Machine-learning estimates, not calculations

Task: estimate the estimated r2SCAN+rVV10 result for Mo-terminated strontium molybdate(IV) (001) with an Al3Sc(111) overlayer (remark: this method has passed no lab check, and failed one on pairs that react).
Answer: work of separation W_sep 2.23 J/m^2

Q: What does estimated r2SCAN+rVV10 give for the P63/mmc erbium(0001)/Imma BaAg2(011) interface?
A: The work of separation W_sep is 1.61 J/m^2.

Q: What does estimated r2SCAN+rVV10 give for P4/mmm NbRu(111) on Pm-3m SrTl(110)?
A: The work of separation W_sep is 2.56 J/m^2.

Q: What does estimated r2SCAN+rVV10 give for the P-4m2 AlInAs2(001) [zincblende (100)]/Pmn21 Te2SO7(010) interface?
A: The work of separation W_sep is 0.29 J/m^2.

Task: estimate the estimated r2SCAN+rVV10 result for the Fm-3m copper(100)/P4/nmm bismuth oxyfluoride (001) interface (remark: this method failed a lab check: work of separation).
Answer: work of separation W_sep 0.75 J/m^2

Task: estimate the estimated r2SCAN+rVV10 result for zinc oxide (11−20) with a strontium(001) overlayer (remark: this method failed a lab check: a work of adhesion's change between two substrates).
Answer: work of separation W_sep 1.45 J/m^2

Q: What does estimated r2SCAN+rVV10 give for the P63/mmc ruthenium(0001)/P4/mmm PdHg(110) interface?
A: The work of separation W_sep is 2.99 J/m^2.

Q: What does estimated r2SCAN+rVV10 give for the C2/m Nb2Se(001)/Pm-3m TiRu(110) interface?
A: The work of separation W_sep is 2.3 J/m^2.

Task: estimate the estimated r2SCAN+rVV10 result for the Im-3m iron(110)/Pa-3 magnesium ditelluride (110) interface (remark: this method failed a lab check: work of separation).
Answer: work of separation W_sep 1.87 J/m^2

Task: estimate the estimated r2SCAN+rVV10 result for the Amm2 potassium niobate (010)/Fd-3m magnesium aluminate (110) interface.
Answer: work of separation W_sep 2.47 J/m^2

Task: estimate the estimated r2SCAN+rVV10 result for the Ibam Ti6Ge5(010)/Pm-3m NdCd(110) interface.
Answer: work of separation W_sep 2.31 J/m^2

Q: What does estimated r2SCAN+rVV10 give for the Fm-3m rubidium telluride (111)/P63/mmc molybdenum diselenide (0001) interface?
A: The work of separation W_sep is 0.25 J/m^2.

Task: estimate the estimated r2SCAN+rVV10 result for Fm-3m LaMg3(100) on Cmcm Y3Ge4(001).
Answer: work of separation W_sep 2.08 J/m^2

Task: estimate the estimated r2SCAN+rVV10 result for the P-62m Pt2Ge(11-21)/P-3m1 discandium carbide (0001) interface.
Answer: work of separation W_sep 4.08 J/m^2

Q: What does estimated r2SCAN+rVV10 give for the Cmcm yttrium monosilicide (010)/Im-3m lithium(111) interface?
A: The work of separation W_sep is 1.34 J/m^2.

Q: What does estimated r2SCAN+rVV10 give for the P4/nmm HfSiS(001)/Fm-3m neodymium monotelluride (100) interface?
A: The work of separation W_sep is 0.72 J/m^2.